Surrogate-model predictions

Compound  Symmetry  System  Functional  Remark  Result
HfO2  Pca21  C on O's site next to Re on Hf's site  surrogate HSE06  shallow levels aren't counted  transition level (5+/3+) above E_v 2.46 eV
monoclinic ordered Hf0.5Zr0.5O2  Pc, No. 7  pair made of an interstitial K atom and a S atom occupying an O lattice site (K(i)–S(O)), an ordered alloy  estimated HSE06  shallow levels aren't counted  transition level (3+/+) above E_v 1.97 eV
β-gallium oxide  C2/m, No. 12  pair made of an interstitial N atom and a Ca atom occupying a Ga lattice site (N(i)–Ca(Ga))  ML-HSE06  shallow levels aren't counted  donor level (+/0) above E_v 1.78 eV
gallium nitride  -  pair made of an interstitial Li atom and an interstitial H atom (Li(i)–H(i))  estimated HSE06  shallow levels aren't counted  transition level (2+/0) above E_v 2.21 eV
beta-Si3N4  P63/m  Sc on Si's site next to a vacancy of Si  ML-estimated HSE06  shallow levels aren't counted  double acceptor level (-/2-) above E_v 1.88 eV
α-quartz silica  -  pair made of a Zr atom occupying a Si lattice site and a Te atom occupying an O lattice site (Zr(Si)–Te(O))  ML-HSE06  shallow levels aren't counted  acceptor level (0/-) above E_v 6.97 eV